# Estimates from a network trained on simulations for possibly hypothetical materials (not simulated directly)

Calculations on Rb2Ni2(SO4)3 in P213 with ML-r2SCAN+U (remark: without LO-TO splitting) yield a highest zone-center phonon of 1249 cm⁻¹. Calculations on LiEr4Mg3Os3Au in Pm with ML-DFT-r2SCAN (remark: 4f levels left out) yield a predicted band gap of 0.00 eV. With ML-r2SCAN+rVV10, we obtain for K$_{2}$Ti$_{4}$CuRuO$_{14}$ in P$\bar{3}$c1, No. 165 an electron effective mass of 8.2 electron masses. Calculations on orthorhombic Cu$_{3}$Sn(100) on a rhombohedral NaBiO$_{3}$(0001) substrate with ML-r2SCAN+rVV10 (remark: this method failed a lab check) yield a work of separation of 1.34 J/m². With ML-DFT-HSE06, we obtain for CaSc$_{2}$O$_{6}$ in Pnma, No. 62 a predicted band gap of 4.99 eV. Calculations on an isolated Nb impurity in Sn in Fd$\bar{3}$m, No. 227 with ML-DFT-r2SCAN yield a heat of solution from its element of 2.75 eV. Calculations on a-In$_{0.68}$Ga$_{0.23}$Ta$_{0.09}$O$_{1.59}$ with ML-r2SCAN+rVV10 (remark: a learned potential made the glass) yield a density of 6.74 g/cm³. Calculations on BL TiGeTe with ML-r2SCAN+rVV10 (remark: this method failed a lab check) yield a work of separation of 0.462 J/m².